ML estimates for known or invented materials:

ML-DFT (r2SCAN) run on Hf in Cu at 700 K finished: free energy of segregation to grain boundaries = -0.84 eV
ML-r2SCAN+rVV10 run on Fe4GaAs5 (iron gallium arsenide) (No. 160) finished: shear modulus = 40.4 GPa
ML-r2SCAN+rVV10 run on C10H4O2Se4 (No. 2) finished: energy of formation = 0.03 eV/atom
ML-r2SCAN+rVV10 run on MnTeSe3 in bilayer form (remark: this method failed a lab check) finished: work of separation = 0.356 J/m²
ML-DFT (r2SCAN) run on Ag2V2AsTe6 (No. 12) (remark: without LO-TO splitting) finished: top optical phonon = 231 cm-1
ML-DFT (r2SCAN) run on RhRuNbSe6 (rhodium ruthenium niobium selenide) (No. 163) finished: plasma frequency = 1.47 eV
ML-DFT (r2SCAN) run on Ta-Zn-Mo-Pd compound TaZn3Mo6Pd4 (No. 25), (1 1 0) facet finished: surface energy = 2.23 J/m2
ML-r2SCAN, quasi-harmonic to first order run on In2TeO6 (indium tellurate) (No. 136) finished: mean linear thermal expansion at 300 K by r2SCAN = 4.2 10⁻⁶/K
ML-r2SCAN+rVV10 with HSE06 band edges run on RuAs2(010)/KMnF3(100) heterojunction finished: valence offset (film less substrate) = 0.75 eV
ML-r2SCAN+rVV10 run on ordered Cs0.5Rb0.5SnI2Br (No. 4) finished: mean electron mass = 0.245 m_e
ML-DFT (PBEsol) run on ZnAl5Si (R3m), (0001) surface finished: surface energy = 0.81 J/m2
ML-r2SCAN+rVV10 with HSE06 band edges run on Sn(100) on KBr(001) (rock salt structure) finished: electron barrier = 2.71 eV
ML-r2SCAN with HSE06 band edges run on Cu6Zn3As4S12 (R3), Si on As's site (remark: further charges may be stable) finished: transition level above valence band (+1/0) = 0.11 eV
ML-r2SCAN+rVV10 with HSE06 band edges run on P63/mmc Ti2AlC(0001) on Fd-3m Mg2GeO4(110) (remark: this method failed a lab check) finished: electron barrier = 1.13 eV
ML-r2SCAN+rVV10 with HSE06 band edges run on Sn(100) on La2SiO5(−101) (X1 oxyorthosilicate structure) finished: electron barrier = 2.78 eV
ML-r2SCAN+rVV10 run on C3Li6N4O3 (C2/c) finished: hole mass = 5.4 m_e
ML-r2SCAN+rVV10 with HSE06 band edges run on Ag(111)/1L ZrNCl contact (remark: this method failed a lab check) finished: electron barrier = 0.12 eV
ML-r2SCAN+rVV10 with HSE06 band edges run on Si3Ge(210) [diamond structure (310)]/Na2S(110) heterojunction finished: valence offset (film less substrate) = 2.77 eV
ML-hybrid DFT (HSE06) run on Pb6SiO8 (P63mc) finished: predicted band gap = 3.19 eV
ML-r2SCAN+rVV10 with HSE06 band edges run on Ta(111)/SrAu2O4(101) (remark: this method failed a lab check) finished: electron barrier = 1.07 eV
ML-r2SCAN+rVV10 run on Fm-3m Rh(110) on Cmce Bi2TeO6(010) (remark: this method failed a lab check) finished: work of separation = 2.19 J/m²
an ML model of the study of a defect (r2SCAN, against HSE06's band edges) run on LuVO4 (lutetium orthovanadate) (No. 13), sodium in an interstitial position (remark: further charges may be stable) finished: defect's formation energy in mid-gap, under the growth that favours it = 1.77 eV
ML-DFT (r2SCAN) run on BeW/ZrO2 gate stack, with 7 O/nm² at the interface (remark: a learned potential made the glass; this method failed a lab check) finished: effective work function = 4.12 eV
ML-DFT (r2SCAN) run on La-Pt-Zn compound La2Pt2Zn (No. 71) finished: predicted band gap = 0.00 eV